{"compound": "Ba9Mg2Zn2Cu2O14", "space_group": "C2221", "system": "Cu on the Zn site", "method": "ML-DD-RSH-CAM", "remark": "further charges may be stable", "(0/-1) CTL above the VBM [eV]": 2.8}
{"compound": "HfAl in contact with HfO2", "method": "ML-r2SCAN meta-GGA", "remark": "a learned potential made the glass", "unrelaxed W_sep [J m⁻²]": 2.9}
{"compound": "In2AlAsP3H3", "space_group": "Cmc21", "method": "ML-HSEsol", "estimated band gap [eV]": 2.2}
{"compound": "BaGeSi3O9", "space_group": "P-6c2", "system": "F dopant on an O site, in the growth that favours it most", "method": "ML-r2SCAN with HSE06 band edges", "remark": "further charges may be stable", "E_form (E_F at midgap) [eV]": 1.0}